Surrogate-model predictions

HfSiO4 (space group I41/amd), As_Si-Lu_Hf pair
functional: surrogate HSE06
fixed-charge binding energy (q = -2): -0.17 eV

3C-SiC, complex of Pt in place of one Si atom and a vacant C site
functional: surrogate HSE06
equilibrium binding energy at the conduction band's bottom: 3.26 eV

tungstenite (WS2) (space group P63/mmc), substitutional Mg on the W sublattice paired with Sn in place of one W atom
functional: ML-predicted HSE06
remark: shallow levels aren't counted
-1/-2 charge-state transition energy above the VBM: 0.4 eV

zinc-blende InP, Se in place of one P atom beside Li on the In site
functional: ML-predicted HSE06
binding energy (positive if they attract) (Li_In(-2) + Se_P(+1) → Li_In–Se_P(-1)): 1.01 eV

HfZrO4 (space group Pc), Ba on the Zr site next to N on the O site, an ordered alloy
functional: estimated HSE06
remark: shallow levels aren't counted
ε(+3/+1) referenced to the valence band edge: 1.71 eV

β-Ga2O3, Fe on Ga's site next to interstitial Fe
functional: surrogate HSE06
binding energy (positive if they attract) (Fe_Ga(-1) + Fe_i(+1) → Fe_Ga–Fe_i(0)): 0.81 eV

Sc2O3, -1 state of F on interstitial sites, bixbyite
functional: surrogate r2SCAN
migration energy: 1.44 eV

BN (space group F-43m), interstitial beryllium diffusion, zinc-blende, charge +2
functional: surrogate r2SCAN
kinetic barrier to long-range diffusion: 1.19 eV

tetragonal SrTiO3 (space group I4/mcm), N on O's site next to interstitial vanadium (V, which isn't a vacancy)
functional: surrogate HSE06
complex binding energy for (N_O-vanadium_i)••••••• formed from N_O•••• + vanadium_i••• (energy released on pairing): -0.25 eV

wurtzite AlN, Te_N-Zr_Al pair
functional: ML-predicted HSE06
remark: shallow levels aren't counted
location of ε(+4/+3) above the valence band edge: 0.01 eV

monoclinic HfO2, Al on Hf's site next to interstitial Hf
functional: surrogate HSE06
energy gain upon Al_Hf(-1) + Hf_i(-1) → Al_Hf–Hf_i(-2): 0.73 eV

2H-MoS2, substitutional Y on the Mo site directly beside one P atom in place of a host Mo atom
functional: ML-predicted HSE06
binding energy at E_F = the conduction band's bottom: -0.22 eV